Machine-learning estimates, not calculations

Within surrogate r2SCAN+rVV10, the hexagonal Ta₄AlC₃(0001)/cubic NbN(100) interface is found to have a work of separation W_sep of 3.15 J/m².

Within surrogate r2SCAN+rVV10, the cubic LaPb₃(100)/hexagonal TaSi₂(101̄1) interface is found to have a work of separation W_sep of 1.92 J/m².

Within surrogate r2SCAN+rVV10, the tetragonal NbAs(103)/rock-salt NiO(100) interface (remark: this method failed a lab check: work of separation) is found to have a work of separation W_sep of 1.15 J/m².

I4/mcm Hf2Si(101) on Pmn21 Cu2HgSiSe4(010) was studied in surrogate r2SCAN+rVV10 (remark: this method failed a lab check: work of separation), where its work of separation W_sep equals 2.41 J/m².